Q: What does ML-r2SCAN give for the (11-3) surface of CaPb8O6 (space group P2/m)?
A: The work function is 3.59 eV.

Q: What does ML-r2SCAN give for RuAsSe (space group P2_1/c)?
A: The hole mass is 0.98 m_e.

Task: estimate the ML-HSE06 result for NaTl2Br3 (space group Immm).
Answer: electronic permittivity 4.10

Task: estimate the ML-r2SCAN result for Hf2Pd2Au2MnAl (space group P-4m2).
Answer: shear modulus 30.5 GPa